Machine-learning estimates, not calculations

- fcc Ac(110) deposited on spinel ZnAl₂S₄(110): surrogate r2SCAN+rVV10 (remark: this method failed a lab check: work of separation) ideal work of separation 1.76 J/m²
- WC-type ZrTe(10-11) deposited on C15 ScNi₂(110): surrogate r2SCAN+rVV10 ideal work of separation 3.1 J/m²